Predictions of a model fitted to DFT for known or invented materials (not first-principles results):

Calculations on amorphous Al16.6Hf10.8Ti8.7O63.9 with ML-r²SCAN+rVV10 (remark: a learned potential made the glass) yield a mass density (ρ) of 5.6 g cm⁻³. With ML-r²SCAN with HSE06 band edges, we obtain for Te incorporated on the Mg sublattice in MgCu2SiSeS3 (Cm) (remark: further charges may be stable) an E(0/-1) - E_VBM of 1.6 eV. With ML-DFT (r2SCAN), we obtain for scandium protactinium palladium carbide (Sc4Pa2Pd3C6) (P4mm) a bulk modulus of 153 GPa. Calculations on the Bi(0001)/single-layer WS2 contact with ML-r²SCAN+rVV10 with HSE06 band edges (remark: this method failed a lab check) yield a Schottky barrier Φn of 0.3 eV. Calculations on Ca2Sn(100)/SiGe(110) with ML-r²SCAN+rVV10 with HSE06 band edges yield a band offset VBM(Ca2Sn) − VBM(SiGe) of 0.2 eV. Calculations on a neutral N monovacancy in aluminum molybdenum nitride (AlMo4N5) (Cmcm) (N-rich) with ML-DFT (r2SCAN) yield a formation energy of 1.3 eV. Calculations on the (20-1) surface plane of sodium mercury oxide (NaHg2O2) (P-1) (from the bulk band edges) with ML-hybrid DFT (HSE06) yield an ionisation energy of 5.7 eV. With ML-DFT (r2SCAN), we obtain for Mn3Co5Rh5 (R-3c) a Drude plasma energy ħΩ_p of 4.1 eV. Calculations on amorphous Zn76Co21Ga3 oxide with ML-r²SCAN+rVV10 (remark: a learned potential made the glass) yield an E of 89 GPa. Calculations on Ti on B's site in Mg2(BO3)F (Pnma) (in the growth that favours it most) with ML-r²SCAN with HSE06 band edges (remark: further charges may be stable) yield a defect formation energy with EF halfway between the VBM and CBM of 1.6 eV. With ML-DFT (r2SCAN), we obtain for the (01-15) surface plane of lanthanum yttrium sulfide (La5Y3S8) (R-3m) an electron work function of 2.2 eV. With ML-r²SCAN+rVV10 with HSE06 band edges, we obtain for the Sb(01-12)/single-layer WSSe (Se side down) contact (remark: this method failed a lab check) a Schottky barrier Φn of 0.9 eV.